ML estimates for known or invented materials (not calculations).

V₃P₄C₁₄ [P2₁/c] | ML-HSE06 | predicted band gap 0.00 eV
Fr2YPuSe4 [P2/m] | ML-HSE06 | predicted band gap 2.08 eV
BiSnBa₂P [P2₁/c] | ML-HSE06 | predicted band gap 0.53 eV
Ni₃CaGe₂ [C2/m] | ML-HSE06 | predicted band gap 0.00 eV
Sn₃CoCr₄Ag₈Se₁₂S₄ [Cm] | ML-HSE06 | predicted band gap 0.67 eV
RuBa₁₀O₁₁ [Immm] | ML-HSE06 | predicted band gap 1.84 eV
PtNi₂NbTh₇O₁₆ [C2] | ML-HSE06 | predicted band gap 1.52 eV
C13H21ClO4 [P-1] | ML-HSE06 | predicted band gap 5.24 eV
Zn₅Te₃Se₂ [P-4m2] | ML-HSE06 | predicted band gap 1.90 eV
Au₂Y₆O [P2₁/c] | ML-HSE06 | predicted band gap 0.00 eV
MgK₂Br₄ [Pbam] | ML-HSE06 | predicted band gap 5.12 eV
BiMnRb [P4/nmm] | ML-DD-r²SCANH with spin-orbit coupling | predicted band gap 1.15 eV